Task: estimate the ML-DFT-r2SCAN result for a-In0.54Sn0.35Ga0.11O1.68 (remark: a learned potential made the glass).
Answer: DC dielectric constant 15

Task: estimate the ML-RPBE result for Cu2GeSO2(101) [Imm2, orthorhombic].
Answer: ΔE_N (RPBE) 2.0 eV